These calculated values have been blurred a little, so none is exact

{"formula": "monoclinic HfO2", "case": "nearest-neighbour pair of interstitial Li and Si substituting for Hf", "xc": "approximate HSE06", "remark": "some electrons of Si_Hf(-2) may be the host's own", "pair binding energy at total charge -1 [eV]": 2.24}